# Predictions of a model fitted to DFT for possibly hypothetical materials (not first-principles results)

When a V_Ag center in silver gallium germanium sulfide in I-4 is calculated with ML-hybrid DFT (HSE06) (remark: further charges may be stable), the acceptor ionization energy (0/−1) is 0.30 eV.
We ran ML-r2SCAN+rVV10 with HSE06 band edges on P4_2/nmc HfO2(001) covered by Pmc2_1 ScAlN2(010) [wurtzite (10-10)], coincidence cell 4 and found that its barrier height for holes going from ScAlN2 to HfO2 is 2.50 eV.
When Sr3RhBi in C2/m is calculated with ML-r2SCAN+rVV10, the predicted E_gap is 0.00 eV.
When amorphous Ge62Zn38 oxide is calculated with ML-DFT (r2SCAN) (remark: a learned potential made the glass), the static relative permittivity εr is 9.4.
When the (001) surface plane of TiNbBi2 in P-4m2 is calculated with ML-RPBE, the E_ads of OH (RPBE) is -0.12 eV.
We ran ML-r2SCAN+rVV10 with HSE06 band edges on Pa-3 FeS2(100) on R-3m LiCoO2(10-14) and found that its barrier height for holes going from FeS2 to LiCoO2 is 0.28 eV.
When amorphous SiO2/HfO2 with an oxide layer of 75% Ga and 25% Ti is calculated with ML-DFT (r2SCAN) (remark: a learned potential made the glass; this method failed a lab check; the HfO2 is largely crystalline), the ΔVt is 0.108 V.
When a-HfSbTeSe (atomic ratio Hf:Sb:Te:Se = 10:24:29:37) is calculated with ML-r2SCAN+rVV10 (remark: a learned potential made the glass), the mass per unit volume is 5.81 g/cm³.
When Ba2AcCo2TaO8 in P2/m is calculated with ML-hybrid DFT (HSE06), the predicted E_gap is 2.66 eV.
When CoTi2S4 in C2/m is calculated with ML-DFT (r2SCAN), the unscreened plasma frequency is 2.06 eV.
When the (22-1) surface of Tb3Ti4GaRe6Mo in P2/c is calculated with ML-DFT (r2SCAN), the specific surface energy is 2.17 J/m².
We ran ML-DFT (r2SCAN) on the (110) surface plane of chalcopyrite silver aluminium telluride and found that its IP is 5.57 eV.
We ran ML-r2SCAN+rVV10 with HSE06 band edges on Na(110)/BaF2(111) and found that its electron Schottky barrier is 1.59 eV.
We ran ML-r2SCAN+rVV10 on C13H13AgN4O4S in P-1 and found that its effective mass (holes) is 9.4 mₑ.
We ran ML-hybrid DFT (HSE06) on a-GeSe (atomic ratio Ge:Se = 12:88) (remark: a learned potential made the glass) and found that its predicted bandgap energy with band tails omitted is 2.31 eV.
When Zn2Sn2As3P in C2 is calculated with ML-r2SCAN+rVV10, the isotope-pure κph at T = 300 K, averaged over directions (BTE, r2SCAN) is 19.3 W/m-K.